Machine-learning estimates for known or invented materials (not simulated directly):

formula  symmetry  method  static relative permittivity
Cs4CaNi3F12  R-3m, no. 166  ML-r²SCAN+U and HSE06  6.4
Na2TlGdO4  P-1  ML-r²SCANh  16
BaSc4O7  C2/c  ML-r²SCANh  13
HgAl2Te4  Pmn2_1, no. 31  ML-r²SCANh  11
NdHfSbO6  P312, no. 149  ML-DFT (r2SCAN)  15
Na4PbSe4  P-42_1c, no. 114  ML-DFT (r2SCAN)  10
In4GaSiAsS11  C2/m, no. 12  ML-r²SCAN and r²SCAN+rVV10  15
Ba2Y2O5  P4/mmm, no. 123  ML-DFT (r2SCAN)  31
Y2SnSe4  Cmcm  ML-r²SCAN and r²SCAN+rVV10  44
In(NH3)(NH2)F2  P21/c  ML-r²SCAN and r²SCAN+rVV10  5.8
Ca4V3O7  R-3m  ML-r²SCAN+U, with HSE06's ε∞  11
Ac3MgScO7  P6_3, no. 173  ML-DFT (r2SCAN)  22